crystal & space group & case & method & remark & result \\
\hline
WSr₃O₆ & P4₃ & - & ML-r²SCAN+U & - & bulk modulus 104 GPa \\
a-Ge₅₂Se₂₀Te₁₆Ga₁₂ & - & - & ML-r²SCAN+D3 & a learned potential made the glass & formation energy -0.1 eV/atom \\
B₂TeS₂ & R3̄m & - & ML-r²SCAN+rVV10 & - & bulk modulus 37 GPa \\
Rh₃Sr₂Ge₂ & Pmma & (011) surface & ML-r²SCAN & - & surface energy 1.0 J/m² \\
AlGa₅ & C2/m & - & ML-r²SCAN & - & formation energy 0.1 eV per atom \\
Au₂Rh₂CrMg₁₃ & P1̄ & - & ML-r²SCAN & - & bulk modulus 63 GPa \\
Cu4ZnPd3O8 & C2/m & - & ML-r²SCAN & - & shear modulus 37 GPa \\
amorphous Al69La24Ti7 oxide & - & - & ML-r²SCAN & a learned potential made the glass & static dielectric constant 14 \\
Hf₃CeO₈ & P1̄ & nickel substitutional on cerium (Ni_Ce), in the growth environment that most promotes this defect & ML-r²SCAN with HSE06 band edges & further charges may be stable & formation energy with Fermi level in mid gap 2.3 eV \\
Sr4RhSn11O16 & P1 & - & ML-HSE06 & - & predicted band gap 1.7 eV \\
ThLiRbO₃ & Cmcm & neutral lithium vacancy (V_Li), lithium-rich environment & ML-r²SCAN & - & formation energy 4.6 eV \\
BaGeTeO₆ & P3̄1c & (101̄2) surface & ML-r²SCAN & - & surface energy 0.9 J/m² \\